Machine-learning estimates, not calculations

a film of CuNbO3(110) [C2/m] on TlSbTe2(10-14) [R-3m] was studied in surrogate r²SCAN+rVV10, where its separation work equals 0.58 J/m².